Approximate values: calculated results with some random noise added.

With exchange and correlation described by approximate DFT-HSE06, the transition level above valence band (+1/0) for a pair made of Al on the Si site and C on the Si site in alpha-quartz silica is 0.8 eV.
We report the approximate DFT-HSE06 transition level below conduction band (0/-2) for B on Si's site next to Mg on Si's site in beta-Si3N4 (P63/m) as about 4.8 eV.
The approximate DFT-HSE06 result for the segregation energy (from the interior of Ge) of the Ge/Si₀.₂₅Ge₀.₇₅(001) heterojunction with an interfacial Ge or Si atom replaced by B (at a coverage of 1.59 × 10¹⁴ atoms cm⁻²) (remark: the alloy is an ordered stand-in) is 0.01 eV.
Method: approximate DFT-r2SCAN; property: lowest energy found relative to the nearest pair (charge -4, 4.17 Å apart); structure: a pair made of C on the O site and Sr on the Hf site in ordered Hf₀.₅Zr₀.₅O₂ (Pc, modeled as an ordered alloy); value: about -0.94 eV.
For the migration barrier (within the (0 0 1) plane) of Co-vacancy-assisted migration of Co-site Zn in hcp cobalt, approximate DFT-r2SCAN yields 0.6 eV.
For a pair made of Ti on the Zr site and an O monovacancy in monoclinic zirconium dioxide, the transition level above valence band (+3/+2) expected from approximate DFT-r2SCAN is -0.54 eV.
Approximate DFT-r2SCAN transition level above valence band (+1/0) for a pair made of a substitutional B impurity and a substitutional Pt impurity in diamond cubic silicon: -0.1 eV.
Going by approximate r2SCAN with HSE06 band edges, the hole barrier for a MgCu₂ contact on 6H-SiC(0001̄) (remark: this method failed its lab check) should be 1.8 eV.
